Estimates from a network trained on simulations

Ni4SeS3 (space group P-4m2) | ML-DFT (r2SCAN) | ZPE: 41.0 meV/atom
K3CuO2 (space group P42/mnm, no. 136) | ML-DFT (r2SCAN) | ZPE: 37.6 meV/atom
Ba2Lu2O5 (space group Ima2, no. 46) | ML-DFT (r2SCAN) | ZPE: 45.9 meV/atom
Mg3OS2 (space group Cc) | ML-DFT (r2SCAN) | ZPE: 53.7 meV/atom
Gd2MgTiO6 (space group P21/c) | ML-DFT (r2SCAN) | ZPE: 64.1 meV/atom
ThNi2Si2 (space group I4/mmm, no. 139) | ML-DFT (r2SCAN) | ZPE: 38.1 meV/atom
Cs6InAs3 (space group P21/m) | ML-r2SCAN+rVV10 | ZPE: 14.2 meV/atom
K2SnTe3 (space group C2/m, no. 12) | ML-r2SCAN+rVV10 | ZPE: 17.7 meV/atom
yttrium pentaphosphate (space group P1, no. 1) | ML-DFT (r2SCAN) | ZPE: 101 meV/atom
BaS2F10 (space group C2/c, no. 15) | ML-r2SCAN+rVV10 | ZPE: 58.1 meV/atom
InAuP2S6 (space group P21/c, no. 14) | ML-DFT (r2SCAN) | ZPE: 46.5 meV/atom
Nb5S4 (space group I4/m, no. 87) | ML-DFT (r2SCAN) | ZPE: 42.4 meV/atom